# Values estimated by a neural network for materials that may not exist (not simulated directly)

Calculations on Hf2O6PbSr in Pmn21, #31 with ML-r2SCAN shifted to the HSE06 gap yield an ideal PCE at 0.5 μm absorber thickness (direct transitions only) of 0.0 %.
With ML-r2SCAN+rVV10 shifted to the HSE06 gap, we obtain for BrClSr in P63, #173 an ideal PCE at 0.5 μm absorber thickness (direct transitions only) of 0.0 %.